Q: What does ML-r2SCAN+rVV10 give for HfAl4Te8 [F-43m]?
A: The bulk modulus B is 36 GPa.

Q: What does ML-HSE06 hybrid DFT give for the (10-10) facet of hexagonal La$_3$AgSnTe$_7$ [P6$_3$] (from the bulk band edges)?
A: The E$_{vac}$ − E$_{VBM}$ is 5.2 eV.